Calculated results with some random noise added

monoclinic ZrO2, Ca replacing a Zr atom next to an O vacancy
functional: approximate HSE06
-1/-2 level relative to the VBM: 4.97 eV

polar orthorhombic HfO2 (space group Pca21), Ta on Hf's site next to interstitial H
functional: approximate HSE06
thermodynamic charge transition level (-1/-2) from the valence band: 5.58 eV

alpha-quartz GeO2 (space group P3121), first-neighbour pair formed by substitutional Y on the Ge site and one Al atom in place of a host Ge atom
functional: approximate HSE06
remark: Al_Ge–Y_Ge can rearrange into a lower defect
ε(0/-1) referenced to the valence band edge: 3.05 eV

wurtzite GaN (space group P63mc), substitutional Fe on the Ga sublattice next to an extra, interstitial F atom
functional: approximate HSE06
remark: Fe_Ga–F_i can rearrange into a lower defect
ε(0/-1) above the valence band maximum: 0.89 eV

rhombohedral LaAlO3 (space group R-3c), complex of a nitrogen atom occupying an oxygen site and the aluminum vacancy
functional: approximate HSE06
remark: N_O–v_Al(+5) may not be converged; the host may rearrange around N_O–v_Al(+4)
+5/+4 thermodynamic level (from VBM): 0.84 eV

cubic Y2O3 (space group Ia-3), Al atom occupying an Y site
functional: approximate HSE06
ε(+1/0) referenced to the valence band edge: 0.73 eV

4H-SiC, nearest-neighbour pair of the H_i defect and the B_Si substitutional defect
functional: approximate HSE06
transition level for 0/-1 relative to the VBM: 3.66 eV

zinc-blende GaAs, As_Ga substitutional defect adjacent to a single Be atom replacing Ga
functional: approximate HSE06
energy of the 0/-1 transition above the valence band top: 0.63 eV

theta-Al2O3 (space group C2/m), N_O-V_Al pair
functional: approximate HSE06
remark: N_O–v_Al(-3) may not be converged; N_O–v_Al can rearrange into a lower defect
transition level above valence band (-2/-3): 3.27 eV

diamond cubic Si (space group Fd-3m), Zn at a site normally held by Si directly beside O at an interstitial site
functional: approximate HSE06
ε(-1/-2) above the valence band maximum: 1.37 eV

C (space group Fd-3m), nearest-neighbour pair of O on the C sublattice and the Ge_C substitutional defect
functional: approximate HSE06
+1/0 charge-state transition energy above the VBM: 1.74 eV

wurtzite ZnO, Sn atom occupying a Zn site next to interstitial H
functional: approximate HSE06
remark: Sn_Zn–H_i(+3) is lower with its parts further apart
transition level above valence band (+3/+1): 0.79 eV

zircon-type HfSiO4, nearest-neighbour configuration of B occupying one Si site and the N-on-O substitution
functional: approximate HSE06
remark: B_Si–N_O(+1) has rearranged away from the named sites
position of the +3/+1 level above the VBM: 1.72 eV

bixbyite In2O3 (space group Ia-3), molybdenum replacing an indium atom paired with interstitial oxygen
functional: approximate HSE06
energy of the +1/0 transition above the valence band top: 2.17 eV

c-BN, Mg_B substitutional defect immediately neighbouring Mg at a site normally held by B
functional: approximate HSE06
transition level above valence band (0/-1): 1.04 eV

β-Ga2O3, nearest-neighbor pair of silicon at a gallium site and substitutional sulfur on the oxygen sublattice
functional: approximate HSE06
transition level above valence band (+3/+1): 1.51 eV

zinc-blende GaSb, Te_Sb-H_i complex
functional: approximate HSE06
remark: the host may rearrange around Te_Sb–H_i(0); at or just beyond a band edge in HSE06
ε(+2/0) above the valence band maximum: -0.39 eV